Surrogate-model predictions

| compound | theory | work of separation W_sep [J/m^2] |
|---|---|---|
| trigonal MgBr2(0001) on rhombohedral GaBO3(10-11) | surrogate r2SCAN+rVV10 | 0.24 |
| tetragonal RbAlF4(100) on wurtzite-stannite Cu2MgSiS4(010) | surrogate r2SCAN+rVV10 | 0.32 |